crystal	space group	method	shear modulus [GPa]
Ca9Mg3Br2N6Cl4	Cmcm	ML-r²SCAN	38.9
MnAs4O12	P3m1	ML-r2SCAN+U	52